Values estimated by a neural network for known or invented materials (not simulated directly):

formula  symmetry  method  refr. index
Ba5Gd8Zn4O21  I4/m  ML-r2SCAN and HSE06  2.02
Al1 In1 Se2 Si2 Te2  C2  ML-r2SCAN and r2SCAN+rVV10  2.86
F3 La1  R-3  ML-r2SCAN and r2SCAN+rVV10  1.660
Hf1 Mo2 O8  C2/c  ML-HSE06, of the electrons alone, at long wavelengths  2.04
Rb2CaBr6  Fm-3m  ML-r2SCAN and r2SCAN+rVV10  1.83
Ba5 Ca3 S8  R-3m  ML-r2SCAN and r2SCAN+rVV10  2.13
Na2 P2 S6  Immm  ML-HSE  2.00
Ag1 Cl5 Li4  P3m1  ML-r²SCAN  1.624
Ho1 Na1 S2  R-3m  ML-HSE  2.16
Ce7 O48 Sc1 W12  R3  ML-HSE06, of the electrons alone, at long wavelengths  1.76
Ba2 Cs1 F13 Hf2  C2  ML-HSE  1.485
Cu2 O7 Ta2  P-1  ML-r2SCAN and HSE06  2.03
GeTiTeO6  P-31c  ML-HSE  2.33
Eu2 Ge2 Mn1 O7  P-42_1m  ML-HSE  1.80
F2 Ni1  P4_2/mnm  ML-r2SCAN0, of the electrons alone, at long wavelengths  1.541
Ca1 O6 Sb2  R3m  ML-HSE  1.83